{"formula": "amorphous In0.85Si0.08Nb0.07O1.61", "xc": "ML-r2SCAN meta-GGA", "remark": "a learned potential made the glass", "static dielectric constant": 16.2}
{"formula": "amorphous ZrAlSiOxNy (Zr:Al:Si = 48:41:11, O:N = 87:13)", "xc": "ML-r2SCAN meta-GGA", "remark": "a learned potential made the glass", "static dielectric constant": 15.8}
{"formula": "amorphous SiMgOxNy (Si:Mg = 74:26, O:N = 77:23)", "xc": "ML-r2SCAN meta-GGA", "remark": "a learned potential made the glass", "static dielectric constant": 6.62}
{"formula": "amorphous Zn0.61Ga0.17Al0.17Zr0.05O1.22", "xc": "ML-r2SCAN meta-GGA", "remark": "a learned potential made the glass", "static dielectric constant": 12.1}